As2S3 [C2/m] by ML-r2SCAN+D4 => predicted direct band gap 1.18 eV
Y3CuO5 [P6_3/mmc, hexagonal] by ML-r2SCAN meta-GGA => predicted direct band gap 2.41 eV
CaO2 [P63/mmc] by ML-HSE06 hybrid DFT => predicted direct band gap 4.43 eV
RbV(SO4)2 [R-3] by ML-HSE06 hybrid DFT => predicted direct band gap 3.44 eV
Tl2TeZr2S6 [C2/m, monoclinic] by ML-r2SCAN+rVV10 => predicted direct band gap 1.38 eV
Y2TeSe2 [R-3m] by ML-r2SCAN meta-GGA => predicted direct band gap 2.48 eV
Ca2La2CoFeS8 [Pm] by ML-r2SCAN+U => predicted direct band gap 0.53 eV
Li2CoO2 [P-3m1, trigonal] by ML-r2SCAN+U+rVV10 => predicted direct band gap 3.31 eV